# Estimates from a network trained on simulations for real and hypothetical materials (not simulated directly)

Calculations on the interface between Sn (100) and CaF<sub>2</sub> (110) with ML-r2SCAN+rVV10 with HSE06 band edges yield an E<sub>c</sub> − E<sub>F</sub> at the interface of 4.4 eV. Calculations on SrSn0.25Ti0.75O3/Ba0.5Pb0.5SnO3 on YIn0.75Lu0.25O3(001) with an ML model of a dielectric-dependent hybrid + SOC (remark: this method failed a lab check) yield a CBM of Ba<sub>0.5</sub>Pb<sub>0.5</sub>SnO<sub>3</sub> relative to SrSn<sub>0.25</sub>Ti<sub>0.75</sub>O<sub>3</sub> of -0.5 eV. Calculations on Ca<sub>12</sub>Co<sub>6</sub>Pb [Im-3, No. 204] with ML-r2SCAN yield a bulk modulus K of 30 GPa. Calculations on Ba<sub>16</sub>Ge<sub>14</sub>Te<sub>70</sub> glass with ML-r2SCAN (remark: a learned potential made the glass) yield a zero-frequency dielectric constant of 27.